Approximate values from a learned model for real and hypothetical materials (not calculations).

compound; theory; remark; shift in threshold voltage [V]
amorphous SiO2/HfO2 with a mixed-oxide dipole layer (75% La, 25% Sm); ML-r2SCAN; "a learned potential made the glass; this method failed a lab check; the HfO2 is largely crystalline"; -0.61
amorphous SiO2/HfO2 with an oxide layer of 75% Mg and 25% Tl; ML-r2SCAN; "a learned potential made the glass; this method failed a lab check; the HfO2 is largely crystalline"; -0.61
amorphous SiO2/HfO2 with a mixed-oxide dipole layer (50% Be, 50% Mg); ML-r2SCAN; "a learned potential made the glass; this method failed a lab check; the HfO2 is largely crystalline"; -0.15
amorphous SiO2/HfO2 with a mixed-oxide dipole layer (75% Y, 25% Dy); ML-r2SCAN; "a learned potential made the glass; this method failed a lab check; the HfO2 is largely crystalline"; -0.39
amorphous SiO2/HfO2 with a mixed-oxide dipole layer (50% Li, 50% Y); ML-r2SCAN; "a learned potential made the glass; this method failed a lab check; the HfO2 is largely crystalline"; -0.67
amorphous SiO2/HfO2 with a mixed-oxide dipole layer (75% B, 25% Ge); ML-r2SCAN; "a learned potential made the glass; this method failed a lab check; the HfO2 is largely crystalline"; -0.15
amorphous SiO2/HfO2 with an oxide layer of Mo; ML-r2SCAN; "a learned potential made the glass; this method failed a lab check; the HfO2 is largely crystalline"; -0.25
amorphous SiO2/HfO2 with a mixed-oxide dipole layer (50% Gd, 50% W); ML-r2SCAN; "a learned potential made the glass; this method failed a lab check; the HfO2 is largely crystalline"; -0.25
amorphous SiO2/HfO2 with an oxide layer of 50% Nd and 50% Tm; ML-r2SCAN; "a learned potential made the glass; this method failed a lab check; the HfO2 is largely crystalline"; -0.42
amorphous SiO2–HfO2 dielectric stack whose In–Ho–O interlayer contains 3.6×10¹⁴ cations per square centimetre (50% In and 50% Ho); ML-r2SCAN; "a learned potential made the glass; this method failed a lab check; the HfO2 is largely crystalline"; -0.22
amorphous SiO2/HfO2 with an oxide layer of 75% La and 25% Yb; ML-r2SCAN; "a learned potential made the glass; this method failed a lab check; the HfO2 is largely crystalline"; -0.56
amorphous SiO2/HfO2 with a mixed-oxide dipole layer (75% Po, 25% Al); ML-r2SCAN; "a learned potential made the glass; this method failed a lab check; the HfO2 is largely crystalline"; -0.75
amorphous SiO2/HfO2 with a mixed-oxide dipole layer (50% Ag, 50% Dy); ML-r2SCAN; "a learned potential made the glass; this method failed a lab check; the HfO2 is largely crystalline"; -0.83
amorphous SiO2/HfO2 with a mixed-oxide dipole layer (75% Sc, 25% B); ML-r2SCAN; "a learned potential made the glass; this method failed a lab check; the HfO2 is largely crystalline"; -0.13
amorphous SiO2/HfO2 with a mixed-oxide dipole layer (50% Ce, 50% Po); ML-r2SCAN; "a learned potential made the glass; this method failed a lab check; the HfO2 is largely crystalline"; -0.71
amorphous SiO2/HfO2 with a mixed-oxide dipole layer (50% P, 50% U); ML-r2SCAN; "a learned potential made the glass; this method failed a lab check; the HfO2 is largely crystalline"; -0.45
amorphous SiO2/HfO2 with an oxide layer of Th; ML-r2SCAN; "a learned potential made the glass; this method failed a lab check; the HfO2 is largely crystalline"; -0.41
amorphous SiO2/HfO2 with an oxide layer of 75% Yb and 25% Eu; ML-r2SCAN; "a learned potential made the glass; this method failed a lab check; the HfO2 is largely crystalline"; -0.30
amorphous SiO2/HfO2 with a mixed-oxide dipole layer (50% Gd, 50% Te); ML-r2SCAN; "a learned potential made the glass; this method failed a lab check; the HfO2 is largely crystalline"; -0.53
amorphous SiO2/HfO2 with a mixed-oxide dipole layer (75% Ta, 25% B); ML-r2SCAN; "a learned potential made the glass; this method failed a lab check; the HfO2 is largely crystalline"; -0.21
amorphous SiO2/HfO2 with an oxide layer of 75% Y and 25% Po; ML-r2SCAN; "a learned potential made the glass; this method failed a lab check; the HfO2 is largely crystalline"; -0.68
amorphous SiO2/HfO2 with a mixed-oxide dipole layer (50% In, 50% Tm); ML-r2SCAN; "a learned potential made the glass; this method failed a lab check; the HfO2 is largely crystalline"; -0.17
amorphous SiO2/HfO2 with a mixed-oxide dipole layer (75% Sn, 25% Ta); ML-r2SCAN; "a learned potential made the glass; this method failed a lab check; the HfO2 is largely crystalline"; -0.09
amorphous SiO2/HfO2 with an oxide layer of 50% Be and 50% Ge; ML-r2SCAN; "a learned potential made the glass; this method failed a lab check; the HfO2 is largely crystalline"; 0.09